Estimates only: a machine-learned model predicted what each named method would give, and no value below is a calculation or measurement. Some random noise has been added.

Method: ML-hybrid DFT (HSE06); property: binding energy (positive if they attract) (between neutral defects); structure: Al on Ge's site next to Te on Ge's site in diamond-cubic Ge (Fd-3m); value: 1.9 eV.
When interstitial tungsten attached to a vacancy whose nearest neighbours include three Sb in elemental silicon is treated with ML-hybrid DFT (HSE06), the capture energy (drop in energy on adding one neutral interstitial to the neutral cluster) is 1.9 eV.
[ML-hybrid DFT (HSE06)] The vacancy-dopant cluster binding energy (amount by which the neutral cluster lies below all its isolated neutral parts) for the dopant-decorated vacancy CBiV in Si is about 2.9 eV.
Question: For a complex of a manganese atom occupying a silicon lattice site and a vanadium atom occupying a germanium lattice site in zinc-blende SiGe (F4̄3m, ordered alloy), what is the complex binding energy for neutral pair from neutral constituents (energy released on pairing) in ML-hybrid DFT (HSE06)? Answer: 2.7 eV.
Evaluating the pairing energy (positive = bound) for neutral pair from neutral constituents for S at the Ge position next to Ga at the Ge position in zinc-blende SiGe (chemically ordered alloy) with ML-hybrid DFT (HSE06) gives 1.7 eV.
Checked the ML-hybrid DFT (HSE06) Eb (positive means attraction) for neutral defects for the complex formed by a substitutional aluminum atom and interstitial manganese in α-Ge and got 1.07 eV.
If you need the association energy (neutral defects, positive if bound) for the Mg–Sr complex (Mg_Ge–Sr_Ge) in α-Ge, ML-hybrid DFT (HSE06) gives 2.36 eV.
Turning to the defect in diamond-cubic Ge (Fd-3m) made by adding the Mn_i defect to a vacant site bordered by one Si in substitutional positions (remark: all defects neutral), the ML-hybrid DFT (HSE06) interstitial-to-cluster binding energy amounts to 3.71 eV.
The ML-hybrid DFT (HSE06) data give the pair binding energy (neutral defects, energy cost of separating the pair) for Sr on Si's site next to interstitial Hf in diamond cubic Si (Fd-3m) as 2.3 eV.
Note on a complex of Zr on a lattice site and Co in an interstitial position in silicon: binding energy (positive if they attract) (between neutral defects) with ML-hybrid DFT (HSE06) is 1.2 eV.
The stepwise interstitial binding energy that ML-hybrid DFT (HSE06) assigns to the lithium interstitial trapped by a vacancy decorated with two C on adjacent substitutional sites in diamond-cubic germanium (Fd-3m) (remark: all defects neutral) is 2.9 eV.
Within the ML-hybrid DFT (HSE06) approximation, the association energy (> 0 is attractive) for neutral pair from neutral constituents for a complex of ruthenium at an interstitial site and a substitutional rhenium dopant in diamond-cubic Ge (Fd-3m) takes the value 2.05 eV.
When Ru on Si's site next to Sn on Si's site in diamond cubic Si (Fd-3m) is treated with ML-hybrid DFT (HSE06), the E_bind (neutral defects, positive if bound) is -0.1 eV.
In this work, the binding energy (positive if they attract) (between neutral defects) for Y on Si's site next to interstitial S in diamond cubic Si (Fd-3m) at the ML-hybrid DFT (HSE06) level is 2.4 eV.
For the E_bind (> 0 is attractive) for neutral pair from neutral constituents of Cl on Ge's site next to interstitial Ru in diamond-cubic Ge (Fd-3m), ML-hybrid DFT (HSE06) yields 2.41 eV.
With the ML-hybrid DFT (HSE06) functional, the total binding energy (neutral cluster relative to all its separate neutral parts, positive if bound) for the P2AsV cluster in diamond-cubic Ge works out to about 4.4 eV.
